Estimates, from a fitted model

# ML-estimated longitudinal sound velocity [km/s]; ML-estimated linear thermal expansion coefficient [10⁻⁶/K]; ML-estimated atomic volume Ω [Å³/atom]; ML-estimated enthalpy of formation from the elements [eV per atom]
Sc2AlC = 7.6 9.9 16.84 -0.69
Be2AsSi2P3 = 8.0 4.8 17.04 -0.44
Cu2Ga0.18Ge0.82Se3 = 3.7 9.7 21.7 -0.33
Ca2BiF7 = 4.7 19.1 13.80 -3.43
Yb3Si2 = 3.8 14.2 23.9 -0.72
Ge0.1Zn0.9 = 4.1 24.4 15.47 -0.04
Gd2Mn3Ni9P7 = 5.9 12.9 12.98 -0.83
bromine pentoxide (P2_1/c) = 3.0 43.7 16.04 0.03